A fitted model's guesses for materials that may not exist:

Ag14Li3HBr18 (space group P31m); ML-HSE; predicted band gap 2.3 eV
Cs3AsTeSeS2 (space group Pnma); ML-HSE; predicted band gap 2.7 eV
GdKOF2 (space group Pnma); ML-HSE; predicted band gap 5.6 eV
Sr6HfO8 (space group C2/m); ML-HSE; predicted band gap 5.1 eV
PbMg3C4O12 (space group R32); ML-HSE; predicted band gap 6.0 eV
Ba4Lu2AsRhO14 (space group P3m1); ML-HSE; predicted band gap 1.9 eV
Ge(OH)Cl (space group P1); ML-HSE; predicted band gap 4.5 eV
Rb2SnLi4F2 (space group C2/m); ML-HSE; predicted band gap 0.7 eV
GdB2O4F (space group P2_1/c); ML-HSE; predicted band gap 7.4 eV
Zn4Mo3TbO12 (space group Im-3); ML-HSE (remark: 4f levels left out); predicted band gap 0.7 eV
Ru3CrP2 (space group Pmc2_1); ML-HSE; predicted band gap 0.0 eV
Th3Sb2F6 (space group P-62m); ML-HSE; predicted band gap 0.7 eV
Fe4MgYbN4 (space group P6_3/mmc); ML-HSE; predicted band gap 0.0 eV
NbNiSe2 (space group P2_1/c); ML-HSE; predicted band gap 0.0 eV
Cu2BaGeS4 (space group P3_221); an ML model of an optimally tuned hybrid with spin-orbit coupling; predicted band gap 2.7 eV
K2Pt2S5 (space group Pbcn); ML-HSE; predicted band gap 2.3 eV
ordered Mg0.8Zn0.2Se (space group R3m); ML-G0W0 with spin-orbit coupling; predicted band gap 3.7 eV
ordered LaAs0.5P0.5 (space group R-3m); ML-HSE; predicted band gap 0.0 eV
SrSb3O7 (space group Pnma); ML-HSE; predicted band gap 0.0 eV
Sc4C3 (space group I-43d); ML-DD-r2SCANH; predicted band gap 0.9 eV
Na2Zn(H2P2O7)2·2H2O (space group P-1); ML-HSE; predicted band gap 7.2 eV
Zn3ZrS5 (space group C2/m); ML-HSE; predicted band gap 1.6 eV
RuOs2O6 (space group C2/m); ML-HSE; predicted band gap 0.1 eV
Zn2Ca3O5 (space group R-3m); ML-HSE; predicted band gap 4.2 eV